Neural-network predictions for real and hypothetical materials:

[ML-r²SCAN+rVV10 with HSE06 band edges] orthorhombic NiSb2(101)/tetragonal InGaSb2(100) [zincblende (110)] (remark: this method failed a lab check): electron barrier = 0.1 eV
[ML-r²SCAN+rVV10 with HSE06 band edges] orthorhombic ZrPtGe(100)/cubic MgSe(100) (remark: this method failed a lab check): electron barrier = 0.1 eV